Surrogate-model predictions (not first-principles results)

According to ML-r²SCAN, Ti3NiIr2ZnAg2 (space group Amm2, no. 38) has a bulk modulus B0 of 170 GPa. At the ML-r²SCAN level, Sr2AuSn3 (space group P63/mmc, no. 194) shows a bulk modulus B0 of 47.8 GPa. At the ML-HSE06 level, an Au vacancy defect in Ba2LaAuO6 (space group Fm-3m, no. 225) (remark: further charges may be stable) shows a donor level (0/+) above Ev of 1.32 eV. According to ML-r²SCAN, Se in dilute solid solution in Pt (space group I4/mmm, no. 139) has a ΔH_sol (elemental solute reference) of 1.42 eV.